Predictions of a model fitted to DFT for known or invented materials (not first-principles results)

ML-r2SCAN+rVV10 run on a-Te0.66Se0.13Si0.11As0.1 (remark: a learned potential made the glass) finished: mean bond length = 2.626 Å